Predictions of a model fitted to DFT for known or invented materials.

Ag3GeTe4 (213) surface (I-42m) by ML-r2SCAN+rVV10 -> E_surf 0.4 J/m2
Si0.25Ge0.75/Zn0.4375Cd0.5625S heterostructure grown on Si0.25Ge0.75(001) by ML-HSE06 + spin-orbit coupling (remark: this method failed a lab check) -> CBO (Zn0.4375Cd0.5625S relative to Si0.25Ge0.75) -0.3 eV
Lu2Cd3Te6 (C2) by ML-r²SCAN -> ε_elec from r2SCAN 7.9
glassy 64.9SiO2–25.7Al2O3–9.5La2O3 (mol%) by ML-r²SCAN (remark: a learned potential made the glass) -> DC dielectric constant 8
Sn3GaY3 (C2/m) by ML-r²SCAN -> estimated bandgap energy 0.0 eV
Zn4ScY3O10 (I4/mmm) by ML-HSE -> estimated bandgap energy 3.0 eV
La8Ir3Te4Sn (R-3m) by ML-r2SCAN+rVV10 -> plasma frequency ω_p 2.3 eV
amorphous Mg51Si49 oxynitride with 22% N by ML-r²SCAN (remark: a learned potential made the glass) -> formation energy E_f -2.5 eV per atom